Output of a DFT surrogate for materials that may not exist:

* YEr3Bi4Se12 (space group P2_1): ML-r2SCAN+rVV10 Debye temperature 197 K
* CuP2S6 (space group C2/c): ML-r2SCAN Debye temperature 272 K
* FeCo18Cu6Pd4Ru15 (space group R-3): ML-r2SCAN Debye temperature 422 K
* C8H23AgN2O5 (space group P-1): ML-r2SCAN Debye temperature 298 K
* Zr5Fe4Pt (space group P4/mmm): ML-r2SCAN Debye temperature 256 K
* Si2ZnSb (space group Cmcm): ML-r2SCAN Debye temperature 324 K
* Ga5Cu5Ir2Pd3 (space group Pnma): ML-r2SCAN Debye temperature 319 K
* CaAl13 (space group Fm-3c): ML-r2SCAN Debye temperature 445 K
* Ba3Ca4Eu2Y3S12 (space group P4mm): ML-r2SCAN+rVV10 Debye temperature 331 K
* Rb2CaUTe4 (space group P-1): ML-r2SCAN+rVV10 Debye temperature 164 K
* AgAsP2Se6 (space group R-3): ML-r2SCAN+rVV10 Debye temperature 171 K
* YAg3S3 (space group R-3): ML-r2SCAN Debye temperature 216 K
* Zn4Al2O7 (space group P6_3/mmc): ML-r2SCAN Debye temperature 509 K
* Sc5Bi3Se (space group P63/mcm): ML-r2SCAN Debye temperature 281 K
* ScPdZnGa (space group F-43m): ML-r2SCAN Debye temperature 253 K
* AuCdIn (space group R-3m): ML-r2SCAN Debye temperature 156 K